Task: estimate the ML-vdW-DF3-opt2 result for the (001) surface of Ta2Se [P4/nmm].
Answer: surface energy 0.26 J m-2

Task: estimate the ML-r2SCAN+rVV10 result for C2H10Li2O6P2Zn2 [P21/c].
Answer: K_0 24.7 GPa

Q: What does ML-r²SCAN give for the Tc2ZrC2(11-20) surface [R-3m]?
A: The work function Φ is 3.97 eV.

Q: What does an ML model of a dielectric-dependent hybrid+SOC give for the Pb0.5Ca0.5HfO3/K0.5Ag0.5Ta0.5Nb0.5O3 interface, coherently strained to (001)-oriented SrSnO3 (remark: this method failed a lab check)?
A: The barrier height for holes going from Ca0.5Pb0.5HfO3 to K0.5Ag0.5Ta0.5Nb0.5O3 is 0.72 eV.

Q: What does ML-HSE give for Rb2AgAu3I8 [C2/c]?
A: The predicted bandgap is 1.20 eV.

Q: What does ML-r²SCAN give for Li3Zn2AsO6 [C2/m]?
A: The conduction-band effective mass is 0.45 m_e.

Task: estimate the ML-LDA result for CrInSeF2 [P4/mmm].
Answer: G 37.4 GPa

Q: What does ML-r²SCAN give for a dilute Sn impurity in Pd [Fm-3m]?
A: The enthalpy of solution from the pure element is -2.04 eV.

Q: What does ML-r²SCAN give for the a-SiO2/a-HfO2 heterostructure with a ternary oxide interlayer of 50 cation% Ge and 50 cation% Tl (remark: a learned potential made the glass; this method failed a lab check; the HfO2 is largely crystalline)?
A: The ΔV_th is -0.807 V.

Task: estimate the ML-r2SCAN+rVV10 result for Mo3P4 [C2/m].
Answer: E_form -0.58 eV per atom

Task: estimate the ML-r2SCAN+rVV10 result for OsRb2Cl5F [I4mm].
Answer: conduction-band effective mass 22.8 m_e

Task: estimate the ML-r2SCAN+rVV10 result for Bi(0001)/monolayer GaS.
Answer: W_ad (unrelaxed) 0.21 J m-2

Task: estimate the ML-r²SCAN result for KHSO4 [P21/c].
Answer: static dielectric constant 5.20

Task: estimate the ML-r²SCAN result for amorphous Al2O3 with a crystalline Pt3Nb overlayer (remark: a learned potential made the glass).
Answer: W_sep (unrelaxed) 2.46 J m-2

Q: What does ML-r2SCAN with HSE06 band edges give for substitutional fluorine on the sulfur site in AlAgP2S6 [Fdd2] (defect formation energy minimized over growth conditions) (remark: further charges may be stable)?
A: The E_form (E_F at midgap) is 1.41 eV.

Task: estimate the ML-r²SCAN result for Co5N2Zn5 [P4/mmm].
Answer: predicted bandgap 0.00 eV

Q: What does ML-r2SCAN+rVV10 with HSE06 band edges give for the phosphorus vacancy in In2ZnP2Te [Pmn21] (defect formation energy minimized over growth conditions) (remark: further charges may be stable)?
A: The E_form (E_F at midgap) is 1.83 eV.

Task: estimate the ML-r²SCAN result for Ba2HfRhGeO3 [P-3m1].
Answer: G 51 GPa

Q: What does ML-r²SCAN give for the PtCr(101) surface [P4/nmm]?
A: The surface energy is 2.11 J m-2.

Task: estimate the ML-HSE06+SOC result for the In0.125Ga0.875P0.75Sb0.25/Ge0.875Si0.125 interface, coherently strained to (110)-oriented Si0.95Ge0.05 (remark: this method failed a lab check).
Answer: barrier height for holes going from In0.125Ga0.875P0.75Sb0.25 to Si0.125Ge0.875 -0.33 eV

Q: What does ML-GGA-PBEsol give for Sn5InNi3 [Imm2]?
A: The K_0 is 95 GPa.

Q: What does ML-r2SCAN+rVV10 give for a dilute Si solute in Sb [Cmce]?
A: The enthalpy of solution from the pure element is 0.67 eV.

Q: What does ML-r²SCAN give for amorphous HfO2 with an Y3Bi overlayer, with 4.5 interfacial O atoms per nm² (remark: a learned potential made the glass)?
A: The W_sep (unrelaxed) is 3.73 J m-2.

Task: estimate the ML-r²SCAN result for Ga3RuCa3 [C2/m].
Answer: K_0 49.6 GPa